formula; symmetry; system; method; remark; result
amorphous Ag24Ge14S62; -; -; ML-r²SCAN with HSE06's shift; "a learned potential made the glass; this method failed a lab check"; predicted Tauc gap 1.60 eV
Rh; -; dilute Cu dopant; ML-DFT (r2SCAN); -; enthalpy of dissolution of the solute from its elemental form 0.30 eV
NdInO3 perovskite; -; neutral point defect V_O, μ_O at the O-rich limit; ML-DFT (r2SCAN); -; defect formation energy 4.91 eV
film of K (110) on KBr (110); -; -; ML-r²SCAN+rVV10; this method failed a lab check; W_sep 0.19 J/m2
Fm-3m LiCl(100) on P63/mmc AgAlO2(11-20); -; -; ML-r²SCAN+rVV10; this method failed a lab check; W_sep 0.69 J/m2
Fm-3m LiBr(110) on P4/nmm LaCuOS(102); -; -; ML-r²SCAN+rVV10 with HSE06 band edges; -; VBO (film − the substrate) -2.37 eV
AgAsP2S6; P2/c; neutral point defect V_Ag, μ_Ag at the Ag-rich limit; ML-r²SCAN+rVV10; -; defect formation energy 1.12 eV
In0.3125Ga0.6875As/Hg0.1875Mg0.8125Te on InP(001); -; -; ML-HSE06 + spin-orbit coupling; this method failed a lab check; CBO (second layer − the first layer) 0.96 eV
amorphous As21Sb25Se21Te33; -; -; ML-r²SCAN+rVV10; a learned potential made the glass; mass density 5.42 g/cc
amorphous Ga7Ge16Se77; -; -; ML-r²SCAN+D3; a learned potential made the glass; formation energy per atom (ΔEf) -0.15 eV/atom
WF3Cl; P-1; -; ML-r²SCAN+U+rVV10; -; predicted bandgap 1.86 eV
SnV gate electrode on a-HfO2; -; -; ML-DFT (r2SCAN); "a learned potential made the glass; this method failed a lab check"; eWF 4.19 eV